# Values estimated by a neural network for real and hypothetical materials (not calculations)

With ML-r2SCAN with HSE06 band edges, we obtain for Ti$_{2}$Ga on a diamond(110) substrate (remark: this method failed a lab check) an n-type Schottky barrier height of 4.29 eV.

Calculations on Cd(CH$_{4}$Ta$_{2}$S)$_{2}$(SCTa)$_{2}$·2H$_{2}$O [P$\bar{1}$] with ML-r2SCAN+rVV10 yield a hole effective mass m$_{p}$* of 2.48 m_0.

Calculations on non-crystalline Ge$_{29}$Sb$_{24}$Te$_{27}$Se$_{20}$ with ML-r2SCAN+D3 (remark: a learned potential made the glass) yield an energy of formation of -0.01 eV/atom.

With ML-r2SCAN+rVV10 with HSE06 band edges, we obtain for CaSnO$_{3}$(001) (orthorhombic perovskite structure) covered by Pb(001) an n-type Schottky barrier height of 0.67 eV.

With ML-HSE06, we obtain for Nb$_{2}$SrTe$_{6}$ [C2/m] an estimated band gap of 0.00 eV.

Calculations on the (001) surface of CaErCu2 [P4/mmm] with ML-r2SCAN yield a work function φ of 2.68 eV.

Calculations on SiO$_{2}$ with a Tc$_{3}$Zr metal gate with ML-r2SCAN (remark: a learned potential made the glass) yield an unrelaxed work of separation of 2.07 J/m².

With ML-r2SCAN+rVV10 with HSE06 band edges, we obtain for a hexagonal BeO(11$\bar{2}$0)/rhombohedral BiAlO$_{3}$(11$\bar{2}$0) heterostructure a valence-band offset (BeO minus BiAlO$_{3}$) of -0.67 eV.

Calculations on ZrO$_{2}$ with a Pt$_{3}$V metal gate with ML-r2SCAN (remark: a learned potential made the glass; this method failed a lab check) yield an EWF of 4.73 eV.

Calculations on Pnma NiSi(001) on I41/amd HfSiO4(110), fit 2 with ML-r2SCAN+rVV10 with HSE06 band edges (remark: this method failed a lab check) yield an n-type Schottky barrier height of 2.07 eV.

Calculations on TiN(100)/single-layer TiS$_{3}$ with ML-r2SCAN+rVV10 yield an unrelaxed work of separation W$_{sep}$ of 1.15 J/m².

Calculations on In0.0625Al0.1875Ga0.75Sb/MgSe on ZnTe(001) with ML-HSE06+SOC (remark: this method failed a lab check) yield a valence-band offset (In$_{0.0625}$Al$_{0.1875}$Ga$_{0.75}$Sb minus MgSe) of 2.34 eV.

With ML-HSE06, we obtain for LiTePS$_{2}$O$_{4}$ [Pna2$_{1}$] an estimated band gap of 2.99 eV.

Calculations on a (31$\bar{2}$) slab of Na$_{2}$Ge$_{3}$S$_{4}$ [C2/m] with ML-r2SCAN+rVV10 yield an E$_{vac}$ − E$_{VBM}$ of 4.53 eV.

Calculations on a trigonal Rb$_{2}$PtC$_{2}$(11$\bar{2}$0)/orthorhombic Bi$_{2}$SiO$_{5}$(100) heterostructure with ML-r2SCAN+rVV10 with HSE06 band edges yield a valence-band offset (Rb$_{2}$PtC$_{2}$ minus Bi$_{2}$SiO$_{5}$) of 2.71 eV.

Calculations on PbAgLi$_{2}$ [F$\bar{4}$3m] with ML-PBEsol+SOC yield an intrinsic resistivity at 300 K of 14.2 uOhm cm.

Calculations on Sn$_{3}$PbS$_{4}$ [Pm] with ML-r2SCAN+rVV10 (remark: without LO-TO splitting) yield a highest optical phonon frequency at Γ of 288 cm-1.

Calculations on Cs2VCl6 [Fm-3m] with ML-r2SCAN+rVV10 yield an electron band mass of 5.1 m_0.

Calculations on MoCrGaO$_{6}$ [P4$_{2}$nm] with ML-HSE06 yield a formation energy of -1.98 eV/atom.

Calculations on GdY$_{2}$N$_{3}$ [P$\bar{3}$m1] with ML-r2SCAN yield an estimated band gap of 0.43 eV.

Calculations on Zn/Ge site exchange in ZnGeO$_{3}$ [R$\bar{3}$] (charge: 0) with ML-r2SCAN+U yield an antisite pair formation energy (nearby sites) of 1.90 eV.

Calculations on Au$_{5}$Ca$_{4}$Ge$_{3}$ [Pm] with ML-r2SCAN (remark: without LO-TO splitting) yield a highest optical phonon frequency at Γ of 229 cm-1.

Calculations on the Hg$_{0.5}$Mg$_{0.5}$Te/Hg$_{0.625}$Mg$_{0.375}$Te interface, pseudomorphic on CdTe(001) with ML-HSE06+SOC (remark: this method failed a lab check) yield a valence-band offset (Hg$_{0.5}$Mg$_{0.5}$Te minus Hg$_{0.625}$Mg$_{0.375}$Te) of -0.14 eV.

Calculations on GdCsTeSe [P6$_{3}$mc] with ML-r2SCAN+rVV10 yield a hole effective mass m$_{p}$* of 0.80 m_0.